A fitted model's guesses for known or invented materials.

[ML-r²SCAN] S2 Sb2 Se1 (Cc, monoclinic), V_S⁰, μ_S at the S-rich limit: ΔE_f = 1.3 eV
[ML-r²SCAN] Al1 O2 Ti3 (P6_3/mmc, hexagonal), V_O⁰, μ_O at the O-rich limit: ΔE_f = 5.4 eV